Machine-learning estimates.

| compound | space group | case | functional | result |
|---|---|---|---|---|
| Sc5Bi6Au5 | #32 | - | ML-r2SCAN | resistivity at 300 K 67 μΩ cm |
| Nb2Mn12P7 | #166 | - | ML-r2SCAN | formation energy -0.5 eV/atom |
| ZrNi3 | Fm-3m | (211) surface | ML-r2SCAN | work function 4.0 eV |
| BaCr2Ag2 | #139 | neutral Ba vacancy, barium-rich environment | ML-r2SCAN | formation energy 2.9 eV |